Output of a DFT surrogate.

ML-r²SCAN+rVV10 predicts that SiB0.075 glass (ρ = 2.592 g/cm³) (remark: a learned potential made the glass) has a Young's modulus E of 134 GPa.
ML-r²SCAN+rVV10 gives amorphous Al84Mg9K7 oxide (remark: a learned potential made the glass) a density (d) of 2.98 g/cc.
ML-r2SCAN gives Be2PN3 in Imm2, orthorhombic (temperature: 300) an average lattice thermal conductivity κ_L at 300 K without isotope scattering (Boltzmann transport equation, r2SCAN) of 200 W/m·K.
ML-r²SCAN+rVV10 gives the (110) Mn4VB4Mo3P12 surface in Cmcm, orthorhombic a surface energy σ of 1.92 J m-2.